Calculated results with some random noise added

[approximate HSE06] monoclinic ZrO2, Y_Zr substitutional defect with substitutional Cl on the O site as its nearest neighbour: defect-pair binding energy for Cl_O(+1) + Y_Zr(-1) → Cl_O–Y_Zr(0) = 0.95 eV
[approximate HSE06] 4H-SiC, Al on the Si site paired with substitutional N on the C sublattice: binding energy evaluated at the valence band's top = 1.01 eV
[approximate HSE06] wurtzite GaN, F replacing a N atom paired with S replacing a N atom: energy gain upon F_N(+2) + S_N(+1) → F_N–S_N(+3) = -0.46 eV
[approximate HSE06] hexagonal La2O3 (P-3m1), substitutional N on the O site next to Si occupying one La site: E_B (neutral) = 2.35 eV
[approximate HSE06] monoclinic HfO2, Si on the Hf site paired with a W_Hf substitution: neutral-state association energy = -0.56 eV
[approximate HSE06] sinoite (Si2N2O), C on the N sublattice next to N occupying one O site: complex binding energy with E_F at the valence band's top = 0.7 eV
[approximate HSE06] wurtzite AlN, substitutional S on the N sublattice beside a Ga atom occupying an Al site: binding energy of the pair in charge state -1 = 0.68 eV
[approximate HSE06] cubic Y2O3, Hf_Y-V_O complex: binding energy (positive if they attract) (between neutral defects) = 0.51 eV
[approximate HSE06] beta-Si3N4, nearest-neighbour pair of substitutional P on the Si site and Ti occupying one Si site (remark: some electrons of P_Si–Ti_Si(-5) may be the host's own; P_Si–Ti_Si(-5) may not be converged; some electrons of P_Si(-3) may be the host's own): binding energy evaluated at the conduction band's bottom = -1.14 eV
[approximate HSE06] Hf0.5Zr0.5O2 in hafnia's polar orthorhombic form, with Hf and Zr in alternate (001) planes, single Mg atom replacing Hf directly beside a single Sc atom replacing Hf (remark: the host may rearrange around Mg_Hf(0)): binding energy (positive if they attract) (Mg_Hf(0) + Sc_Hf(-1) → Mg_Hf–Sc_Hf(-1)) = 1.3 eV
[approximate HSE06] zinc-blende InP, nearest-neighbor pair of S substituting for P and a P_In substitution: binding energy associated with P_In(0) + S_P(+1) → P_In–S_P(+1) = 1.24 eV
[approximate HSE06] α-quartz SiO2, Zr_Si-V_Si complex (remark: Zr_Si–v_Si can rearrange into a lower defect): pair binding energy at total charge -1 = 4.34 eV